Within ML-r2SCAN, monoclinic O15 Sr5 Ta4 in P21/m (at a temperature of 300 K) is found to have an isochoric volumetric heat capacity of 2.43 MJ/(m³ K).

orthorhombic Cu3 Ga2 Gd6 S12 Tl1 in Cmcm (at a temperature of 300 K) was studied in ML-r2SCAN, where its isochoric volumetric heat capacity equals 1.78 MJ/(m³ K).

Within ML-r2SCAN, monoclinic Ag1 Ba2 Na1 O4 in C2/m (at a temperature of 300 K) is found to have an isochoric volumetric heat capacity of 2.14 MJ/(m³ K).

rhombohedral F6 Mg1 Re1 in R-3 (at a temperature of 300 K) was studied in ML-r2SCAN, where its isochoric volumetric heat capacity equals 2.58 MJ/(m³ K).

monoclinic Ga1 O5 Sr1 V1 in C2/c (at a temperature of 300 K) was studied in ML-r²SCAN+U, where its isochoric volumetric heat capacity equals 2.34 MJ/(m³ K).

monoclinic O1 Sb2 Te2 in C2/m (at a temperature of 300 K) was studied in ML-r²SCAN+rVV10, where its isochoric volumetric heat capacity equals 1.42 MJ/(m³ K).

grossite CA2 (at a temperature of 300 K) was studied in ML-r2SCAN, where its isochoric volumetric heat capacity equals 2.22 MJ/(m³ K).

hexagonal B3 O6 Ti1 in P63cm (at a temperature of 300 K) was studied in ML-r²SCAN+U, where its isochoric volumetric heat capacity equals 1.98 MJ/(m³ K).

rhombohedral Bi2Te3 (bismuth(III) telluride) in R-3 (at a temperature of 300 K) was studied in ML-r2SCAN, where its isochoric volumetric heat capacity equals 1.09 MJ/(m³ K).

orthorhombic As4 Ca3 Ga2 in Pnnm (at a temperature of 300 K) was studied in ML-r²SCAN+rVV10, where its isochoric volumetric heat capacity equals 1.65 MJ/(m³ K).

tetragonal Ca1 O7 Ra1 Sm2 Sn1 in P-4 (at a temperature of 300 K) was studied in ML-r2SCAN, where its isochoric volumetric heat capacity equals 2.31 MJ/(m³ K).

rhombohedral Mg1 O6 Sn1 Sr3 in R-3c (at a temperature of 300 K) was studied in ML-r2SCAN, where its isochoric volumetric heat capacity equals 2.45 MJ/(m³ K).

tetragonal Cs1 O1 Te1 in I4/mmm (at a temperature of 300 K) was studied in ML-r²SCAN+rVV10, where its isochoric volumetric heat capacity equals 1.21 MJ/(m³ K).

monoclinic Co1 F6 Mg1 Ni1 in C2/c (at a temperature of 300 K) was studied in ML-r²SCAN+U, where its isochoric volumetric heat capacity equals 3.07 MJ/(m³ K).

Bi2PbO5 in Pnma (at 300 K) was studied in ML-r2SCAN, where its isochoric volumetric heat capacity equals 2.24 MJ/(m³ K).

Within ML-r2SCAN, tetragonal Br2 Ca2 Cu3 O4 in I4/mmm (at a temperature of 300 K) is found to have an isochoric volumetric heat capacity of 2.17 MJ/(m³ K).

monoclinic Ni1 O6 Sr2 Te1 in P21/c (at a temperature of 300 K) was studied in ML-r2SCAN, where its isochoric volumetric heat capacity equals 2.65 MJ/(m³ K).

monoclinic Na1 O12 P4 Sm1 in C2/c (at a temperature of 300 K) was studied in ML-r2SCAN, where its isochoric volumetric heat capacity equals 2.07 MJ/(m³ K).

monoclinic B1 Ba1 F1 O4 Si1 in P21/c (at a temperature of 300 K) was studied in ML-r2SCAN, where its isochoric volumetric heat capacity equals 2.07 MJ/(m³ K).

Within ML-r2SCAN, rhombohedral Ce8 S16 Sn1 Sr3 in R3m (at a temperature of 300 K) is found to have an isochoric volumetric heat capacity of 1.34 MJ/(m³ K).

monoclinic Au3 Cu3 Sb2 Se4 Te14 in P2/c (at a temperature of 300 K) was studied in ML-r2SCAN, where its isochoric volumetric heat capacity equals 1.37 MJ/(m³ K).

Within ML-r²SCAN+rVV10, Cu2CdSiTe4 in Cm (at 300 K) is found to have an isochoric volumetric heat capacity of 1.43 MJ/(m³ K).

monoclinic As1 Co1 O4 Rb1 in C2/c (at a temperature of 300 K) was studied in ML-r²SCAN+U, where its isochoric volumetric heat capacity equals 1.99 MJ/(m³ K).

tetragonal SrSeO4 (strontium selenate) in I41/a (at a temperature of 300 K) was studied in ML-r2SCAN, where its isochoric volumetric heat capacity equals 2.22 MJ/(m³ K).